ML estimates for materials that may not exist.

| Crystal | Symmetry | Method | Estimated band gap [eV] |
|---|---|---|---|
| Au6Pd2Zn5Ca4 | P3m1 | ML-r²SCAN | 0.00 |
| BiGaCo2Se6 | P1 | ML-r2SCAN+rVV10 | 0.08 |
| Zr3K3Sb2Se8F5 | P2_1/m | ML-r2SCAN+rVV10 | 1.29 |
| Ta7Zn16SbN24 | Pm | ML-r2SCANh | 3.31 |
| CuNi4Sb | Cmmm | ML-r²SCAN | 0.00 |
| CuZn2HfGe | P4/nmm | ML-r²SCAN | 0.00 |
| AlCaSrSi3 | P-3m1 | ML-r²SCAN | 0.00 |
| AuLa3O | Pm-3m | ML-r2SCAN+rVV10 | 0.00 |
| Pt2Ir4In2AlO3 | P6_3mc | ML-r²SCAN | 0.00 |
| SnCrAuS3 | Cmcm | ML-r2SCANh | 1.09 |
| CoRb2CsH6 | Fm-3m | ML-r²SCAN | 2.36 |
| B2InNbO6 | P21/c | ML-r²SCAN | 2.13 |
| Al5Zn12Ca2 | R-3m | ML-r²SCAN | 0.00 |
| AlTi2Zr | Cmcm | ML-r²SCAN | 0.00 |
| AuY6Si5 | Cmmm | ML-r²SCAN | 0.00 |
| NbMn4C4 | I4/m | ML-r²SCAN | 0.00 |